# Estimates from a network trained on simulations for possibly hypothetical materials

| Formula | Method | Remark | Electron injection barrier [eV] |
|---|---|---|---|
| HgIn(01-12)/Si2CN4(100) contact | ML-r²SCAN+rVV10 with HSE06 band edges | this method failed a lab check | 3.34 |
| Co2Si(001)/As2S3(010) contact | ML-r²SCAN+rVV10 with HSE06 band edges | this method failed a lab check | 1.59 |
| In(001)/BaSiO3(001) contact | ML-r²SCAN+rVV10 with HSE06 band edges | this method failed a lab check | 2.31 |
| Ir(100)/Na2Te(111) contact, coincidence cell 2 | ML-r²SCAN+rVV10 with HSE06 band edges | this method failed a lab check | 0.31 |
| Pd2B(101)/monoclinic Ga2O3(100) contact | ML-r²SCAN+rVV10 with HSE06 band edges | this method failed a lab check | 0.67 |
| P4/mbm Hf3Si2(100) on P-43m Cu3VSe4(100) | ML-r²SCAN+rVV10 with HSE06 band edges | this method failed a lab check | 0.64 |
| MoN(10-10)/BaZrN2(001) contact | ML-r²SCAN+rVV10 with HSE06 band edges | this method failed a lab check | 0.25 |
| Fm-3m Au(111) on F-43m NbFeSb(110) | ML-r²SCAN+rVV10 with HSE06 band edges | this method failed a lab check | 0.62 |